Estimates for ideal, clean interfaces

Q: What does estimated r2SCAN+rVV10 give for orthorhombic Nb₂B₃(010) with a tetragonal ZrH₂(101) overlayer?
A: The work of separation is 3.45 J/m².

Q: What does estimated r2SCAN+rVV10 give for hexagonal Hf₅Ge₃(10-10) with an orthorhombic LaRh(010) overlayer?
A: The work of separation is 2.7 J/m².